Machine-learning estimates, not calculations

Within ML-r2SCAN+rVV10, R-3m RbPrSe2(0001) covered by P6/mmm AlB2(0001) (remark: this method failed a lab check: work of separation) is found to have a work of separation of 0.4 J/m².
P-62m CaAgAs(10-10) on I4/mmm Bi2O2Se(101) was studied in ML-r2SCAN+rVV10, where its work of separation equals 1 J/m².
Within ML-r2SCAN+rVV10, P63/mmc WS2(0001) on R-3 ZnPdF6(0001) is found to have a work of separation of 0.37 J/m².
Pnma P2O5(100) covered by P2_1/m Ta2Se3(10-1) was studied in ML-r2SCAN+rVV10 (remark: this method failed a lab check: work of separation), where its work of separation equals 0.25 J/m².
Within ML-r2SCAN+rVV10, Fd-3m YNi2(111) covered by P6_3/mmc Tc(0001) is found to have a work of separation of 3.58 J/m².
Ta(110) on Ta2Si(112) (CuAl2 structure) was studied in ML-r2SCAN+rVV10 (remark: this method has passed no lab check, and failed one on pairs that react), where its work of separation equals 4.68 J/m².
Pm-3n Cr3Si(100) covered by Fd-3m ScNi2(100) was studied in ML-r2SCAN+rVV10, where its work of separation equals 4.14 J/m².
P6_3/mmc MoTe2(0001) covered by Pnma ThS2(100) was studied in ML-r2SCAN+rVV10, where its work of separation equals 0.26 J/m².
Pm-3m TmTl(110) covered by P6_3/mmc Sr(0001) was studied in ML-r2SCAN+rVV10, where its work of separation equals 1.34 J/m².
Within ML-r2SCAN+rVV10, R-3m Bi(01-12) covered by P6_3/mmc RhTe(10-10) is found to have a work of separation of 0.41 J/m².
Within ML-r2SCAN+rVV10, Cmcm Hf3AlN(001) on P63/mcm Zr5Al3C(10-10) is found to have a work of separation of 2.96 J/m².
the rock salt-type TiC(001)/Y(0001) interface was studied in ML-r2SCAN+rVV10 (remark: this method has passed no lab check, and failed one on pairs that react), where its work of separation equals 2.75 J/m².
Within ML-r2SCAN+rVV10, P-4m2 Si3Ge(112) [diamond structure (110)] covered by Pm-3m KMgF3(110) is found to have a work of separation of 0.94 J/m².
Within ML-r2SCAN+rVV10, Ia-3 Sc2O3(110) covered by Fm-3m HfO2(110) is found to have a work of separation of 3.39 J/m².
Within ML-r2SCAN+rVV10, P4_2/mnm GeO2(110) covered by I-42d AgAlS2(110) is found to have a work of separation of 0.68 J/m².
Within ML-r2SCAN+rVV10, P6_3/mmc Ti2AlC(0001) covered by Pnma Fe3C(110) is found to have a work of separation of 4.36 J/m².